Estimates from a network trained on simulations for possibly hypothetical materials (not first-principles results)

1. TiMoFeRu (#216): ML-DFT-r2SCAN L* (CIELAB colour) 81.8